To the reader: each result here is what a machine-learned model estimates the named functional would give, not a calculation or measurement. Some random noise has been added.

Note that the ML-r2SCAN interfacial work of separation (both surfaces relaxed, impurity retained by the one that binds it more strongly) for Pb(111) bonded to V-ended V2AlC(0001) (211 MAX structure) with Zr impurities at 2.1e14 cm⁻² in between (remark: not checked against measurements) is 2.5 J/m2.
Our ML-r2SCAN+rVV10 estimate of the separation energy per unit area (after relaxation, impurity kept on the side that minimizes the energy) for Sb(0001) deposited over H impurities at 1.2e15 cm⁻² on Sr-ended cubic perovskite-type SrMoO3(001) (remark: this method has passed no lab check, and failed one on pairs that react) is about 0.4 J/m².
For the relaxed work of separation (cost per unit area of detaching the film, with the impurity on the more favourable face) of Mo(110) on Ru-ended RuSi(111) (caesium chloride structure) with O at 0.62 monolayer coverage between them (remark: this method has passed no lab check, and failed one on pairs that react), ML-r2SCAN+rVV10 yields about 1.66 J/m².
We consider the Ru(0001)/B-ended aluminium diboride-type ScB2(11-21) junction incorporating O at a dose of 8.8e14 cm^-2 (remark: not checked against measurements), for which the ML-r2SCAN relaxed work of separation (cost per unit area of detaching the film, with the impurity on the more favourable face) is about 0.86 J/m².
If you need the work of separation for the Co(0001)/CaF2(111) (fluorite structure) stack with 1/4 ML of N between the layers (remark: not checked against measurements), ML-r2SCAN gives 0.4 J/m².
Within ML-r2SCAN, the work of separation (relaxed separated slabs minus the joined interface, per unit area, with the impurity on its preferred side) for Bi(0001) on ZrO2(001) (baddeleyite structure) with 1.67 ML of O between them (remark: not checked against measurements) comes to 0.3 J/m².
Modelling an overlayer of Mg(0001) on rock salt-type NbC(001) with O impurities at 1.0e15 cm⁻² at the buried interface (remark: not checked against measurements) with ML-r2SCAN, one finds that the impurity-modified work of separation is about 1.0 J/m².
The ML-r2SCAN+rVV10 value of the work of separation (relaxed separated slabs minus the joined interface, per unit area, with the impurity on its preferred side) for the AgMg(110)/rutile-type IrO2(100) junction incorporating 1.3e15 Ti atoms per square centimetre (remark: this method has passed no lab check, and failed one on pairs that react) is 0.5 J/m2.
Entry for Tl(0001) in contact with Zr-ended Zr2SnC(0001) (211 MAX structure) across an interface containing H impurities at 1.0e15 cm⁻² (remark: this method has passed no lab check, and failed one on pairs that react): ML-r2SCAN+rVV10 interfacial work of separation = 0.6 J/m2.
When Ag(001) in contact with Ta-ended ε-TaN-type TaN(0001) across an interface containing Ti at 0.47 monolayer coverage (remark: not checked against measurements) is treated with ML-r2SCAN, the impurity-modified work of separation is 3.01 J/m2.
In the ML-r2SCAN+rVV10 description of TiN(001) deposited over 7.7 atoms of F per square nanometre on TiSi-ended Mn5Si3-type Ti5Si3(0001) (remark: this method has passed no lab check, and failed one on pairs that react), the interfacial work of separation is 1.3 J/m².
Within the ML-r2SCAN approximation, the relaxed work of separation (impurity left on the energetically preferred surface) for B-type pentoxide-type Ta2O5(111) covered first with a sheet density of 8.0e14 F atoms per cm² and then with Ir(111) (remark: not checked against measurements) takes the value 1.13 J/m².
We consider a film of CuZn(110) on wurtzite-type GaN(10-10) with O at 4.1 atoms per nm² at the interface (remark: this method failed its lab check), for which the ML-r2SCAN+rVV10 relaxed interfacial work of separation is about 1.7 J/m².
ML-r2SCAN puts the impurity-modified work of separation for tetragonal zirconia-type HfO2(001) coated with TiAl(101), with 0.58 ML of S at the boundary (remark: not checked against measurements) at 0.8 J/m2.
In the ML-r2SCAN+rVV10 description of RuAl(110) deposited over an amount of F equivalent to 0.58 ML on In2O3(110) (bixbyite structure) (remark: this method failed a lab check: a work of adhesion's change between two substrates), the work of adhesion (energy per area to part the interface into relaxed surfaces, leaving the impurity where the energy is lower) is 1.6 J/m².
